Estimated by a model fitted to DFT

C49 ZrSi2(021)/hexagonal Zr5Al3C(10-10) / ML-predicted r2SCAN+rVV10 / work of separation: 3.02 J m⁻²
interface between Hf(0001) and corundum-type Al2O3(0001) / ML-predicted r2SCAN+rVV10 (remark: this method failed a lab check: a work of adhesion's change between two substrates) / work of separation: 1.85 J m⁻²
cubic Ta3Al2C(100)/α-Po(100) / ML-predicted r2SCAN+rVV10 / work of separation: 1.99 J m⁻²
cubic LaMg(100)/tetragonal ScVO4(101) / ML-predicted r2SCAN+rVV10 (remark: this method failed a lab check: work of separation) / work of separation: 2.48 J m⁻²
P42/mnm MnO2(100) on Pnma GeSe(100) / ML-predicted r2SCAN+rVV10 / work of separation: 0.65 J m⁻²
P63/mmc Cd(0001) on P4/mmm TlAlF4(001) / ML-predicted r2SCAN+rVV10 (remark: this method failed a lab check: work of separation) / work of separation: 0.24 J m⁻²
bcc Na(110)/trigonal Nd2O2Se(0001) / ML-predicted r2SCAN+rVV10 (remark: this method failed a lab check: work of separation) / work of separation: 0.53 J m⁻²
orthorhombic SrZnO2(001)/tetragonal Bi2O2Te(112) / ML-predicted r2SCAN+rVV10 / work of separation: 1.33 J m⁻²
cubic MnS(100)/cubic Lu2Ti2O7(100) / ML-predicted r2SCAN+rVV10 / work of separation: 0.99 J m⁻²
hexagonal Ti(0001)/chalcopyrite CuInTe2(001) / ML-predicted r2SCAN+rVV10 (remark: this method failed a lab check: work of separation) / work of separation: 2.46 J m⁻²
fcc Cu(100)/A15 Nb3Te(110) / ML-predicted r2SCAN+rVV10 / work of separation: 3.98 J m⁻²
trigonal Ag2F(10-10)/rutile IrO2(100) / ML-predicted r2SCAN+rVV10 / work of separation: 1.31 J m⁻²